Approximate values: calculated results with some random noise added.

The barrier height for holes going from HfSe2 to PtSeTe obtained with approximate r²SCAN+rVV10 with HSE06 band edges for PtSeTe/HfSe2 bilayer (remark: unreliable, as it has next to no gap; this method failed a lab check: barrier for holes) is about -0.56 eV.
The barrier height for holes going from Mo0.25W0.75S2 to PtSTe for PtSTe/MoxW1−xS2 (x = 0.25) bilayer (remark: this method failed a lab check: barrier for holes), according to approximate r²SCAN+rVV10 with HSE06 band edges, is about -1.21 eV.
Entry for HgI2/GeBi2Te4 bilayer (remark: this method failed a lab check: barrier for holes): approximate r²SCAN+rVV10 with HSE06 band edges barrier height for holes going from GeBi2Te4 to HgI2 = about 1.39 eV.
Note that the approximate r²SCAN+rVV10 with HSE06 band edges barrier height for holes going from MgAl2Se4 to PbI2 for PbI2/MgAl2Se4 bilayer (remark: this method failed a lab check: barrier for holes) is 1.56 eV.
The entry for MoTeS/WSe2 bilayer (remark: this method failed a lab check: barrier for holes) records the approximate r²SCAN+rVV10 with HSE06 band edges barrier height for holes going from WSe2 to MoTeS as 1.19 eV.
The table lists the approximate r²SCAN+rVV10 with HSE06 band edges barrier height for holes going from MoTe2 to SnS2 for SnS2/MoTe2 bilayer (remark: unreliable, as it has next to no gap; this method failed a lab check: barrier for holes) as 2.2 eV.
Here the barrier height for holes going from BiTeBr to MoSe2 for MoSe2/BiTeBr bilayer (remark: this method failed a lab check: barrier for holes) is given by approximate r²SCAN+rVV10 with HSE06 band edges as -0.93 eV.
Next is PbI2 on Sb2Te2Se (remark: this method failed a lab check: barrier for holes), where approximate r²SCAN+rVV10 with HSE06 band edges puts the barrier height for holes going from Sb2Te2Se to PbI2 at about 1.54 eV.
If approximate r²SCAN+rVV10 with HSE06 band edges is used for Bi2Te3/ZrNI bilayer (remark: this method failed a lab check: barrier for holes), the resulting barrier height for holes going from ZrNI to Bi2Te3 is about 0.92 eV.
The approximate r²SCAN+rVV10 with HSE06 band edges data give the barrier height for holes going from SnSe2 to InOBr for InOBr/SnSe2 bilayer (remark: this method failed a lab check: barrier for holes) as about 1.5 eV.
Property: barrier height for holes going from In2Se3-oct to BN; system: BN/In2Se3-oct bilayer (remark: this method failed a lab check: barrier for holes); approximate r²SCAN+rVV10 with HSE06 band edges value: about -0.2 eV.
